Properties predicted by machine learning for possibly hypothetical materials (not calculations)

We ran ML-DD-RSH-CAM on a vacant sodium site (Va_Na) in Na2InTiS4 in P2/m, no. 10 (remark: further charges may be stable) and found that its charge-state transition level (0/-1) referenced to the VBM is 0.50 eV. We ran ML-HSE on a vacant chlorine site (Va_Cl) in CdCl2 in Fm-3m, no. 225 (remark: further charges may be stable) and found that its charge-state transition level (0/-1) referenced to the VBM is 3.85 eV. We ran ML-r2SCAN+rVV10 with HSE06 band edges on Te on Sb's site in SbI3 in R-3 (remark: further charges may be stable) and found that its charge-state transition level (0/-1) referenced to the VBM is 1.33 eV. We ran ML-r2SCAN with HSE06 band edges on a sulfur antisite on the phosphorus site (S_P) in P4S10 in P63mc, no. 186 (remark: further charges may be stable) and found that its charge-state transition level (0/-1) referenced to the VBM is 1.52 eV. We ran ML-r2SCAN+rVV10 with HSE06 band edges on phosphorus substituting for silicon (P_Si) in SiSeS in C2/m, no. 12 (remark: further charges may be stable) and found that its charge-state transition level (0/-1) referenced to the VBM is 1.95 eV. When Mg on In's site in YInN2 in Cmcm is calculated with ML-r2SCAN with HSE06 band edges (remark: further charges may be stable), the charge-state transition level (0/-1) referenced to the VBM is 0.10 eV. We ran ML-r2SCAN with HSE06 band edges on an arsenic interstitial (As_i) in CdAs2 in I4122, no. 98 (remark: further charges may be stable) and found that its charge-state transition level (0/-1) referenced to the VBM is 0.88 eV. When a vacant oxygen site (Va_O) in FeAsO4 in C2/c, no. 15 is calculated with ML-HSE (remark: further charges may be stable), the charge-state transition level (0/-1) referenced to the VBM is 3.74 eV.